Estimates, from a fitted model

Columns: ML-estimated Young's modulus [GPa]; ML-estimated Debye temperature θ_D [K]; ML-estimated highest phonon frequency [cm⁻¹]
EuAu | 52, 150, 106
Zn3Bi2 | 40.1, 160, 181
Gd2CaAl2O7 (I4/mmm) | 266, 590, 747
N4ZrGe2 | 237, 550, 893
BaGeN2 | 112, 340, 823
Cr0.94Pb0.06 | 231, 490, 340
N3In4 (C2/m) | 133, 320, 568
TiW1.44Te1.56O8 | 106, 340, 927